# Surrogate-model predictions for possibly hypothetical materials

When TaNbOs8 (Cmcm) is calculated with ML-r2SCAN meta-GGA, the ΔEf is -0.11 eV/atom.
We ran ML-r2SCAN meta-GGA on Hf3V2Al6 (Pmmn) and found that its ΔEf is -0.40 eV/atom.
When ordered LaZn0.75Hg2.25Sb2 (C2/m) is calculated with ML-r2SCAN meta-GGA, the ΔEf is -0.47 eV/atom.
We ran ML-r2SCAN meta-GGA on Ta4WS8 (P63/mmc) and found that its ΔEf is -1.18 eV/atom.